- RuZn3/Ge(110) Schottky contact: ML-r2SCAN with HSE06 band edges (remark: this method failed a lab check) electron barrier 0.57 eV